Estimates for ideal, clean interfaces

cubic InAs(110) on cubic Rb₂Te(110); ML-predicted r²SCAN+rVV10; work of separation: 0.43 J/m²
Pd(111) on TaN-ended TaN(10−11) (tungsten carbide structure); ML-predicted r²SCAN+rVV10 (remark: this method has passed no lab check, and failed one on pairs that react); work of separation: 3.65 J/m²
hexagonal Zr(0001) on B2 VTc(111); ML-predicted r²SCAN+rVV10; work of separation: 4.72 J/m²
Cr(110) on MoSi2(101) (molybdenum disilicide structure); ML-predicted r²SCAN+rVV10 (remark: this method has passed no lab check, and failed one on pairs that react); work of separation: 4.1 J/m²
P4/mbm Hf3Si2(111) on Fm-3m KBr(110); ML-predicted r²SCAN+rVV10 (remark: this method failed a lab check: work of separation); work of separation: 0.6 J/m²
tetragonal YSi₂(001) on orthorhombic Pd₃Te₂(010); ML-predicted r²SCAN+rVV10; work of separation: 2.62 J/m²
cubic CaS(100) on cubic RbBr(100); ML-predicted r²SCAN+rVV10; work of separation: 0.26 J/m²
tetragonal TlAlF₄(001) on hexagonal CdSe(112̄0); ML-predicted r²SCAN+rVV10; work of separation: 0.31 J/m²
Pm-3m BaNbO3(110) on Fm-3m Au(111); ML-predicted r²SCAN+rVV10; work of separation: 1.28 J/m²
Pm-3m TmAu(100) on R-3m NaYS2(10-14); ML-predicted r²SCAN+rVV10 (remark: this method failed a lab check: work of separation); work of separation: 1.13 J/m²
tetragonal Mo₅Ge₃(110) on cubic Nb₃Al₂C(110); ML-predicted r²SCAN+rVV10; work of separation: 4.15 J/m²
hexagonal Ru₇B₃(0001) on hexagonal Co(0001); ML-predicted r²SCAN+rVV10; work of separation: 4.74 J/m²